These calculated values have been blurred a little, so none is exact

Formula  Case  Method  Remark  Binding energy (attraction positive) for C_O(-2) + Hf_Al(-1) → C_O–Hf_Al(-3) [eV]
sapphire (Al2O3)  Hf_Al substitution beside substitutional carbon on the oxygen sublattice  approximate HSE06  C_O–Hf_Al(-3) has rearranged away from the named sites; the host may rearrange around C_O–Hf_Al(-3)  0.15